At the ML-DFT (r2SCAN) level, zinc metatitanate (ZnTiO3) (P-1) shows an electronic permittivity by r2SCAN of 4.16.